crystal	symmetry	system	theory	remark	(0/+) level relative to the valence band maximum [eV]
MgV2O6	Pbcn	W on V's site	ML-HSE06	further charges may be stable	2.52